Estimated by a model fitted to DFT

CsCl-type TiTc(110) on a rhombohedral KLaTe2(01-12) substrate
functional: ML-estimated r2SCAN+rVV10
remark: this method failed a lab check: work of separation
work of separation: 1.3 J/m²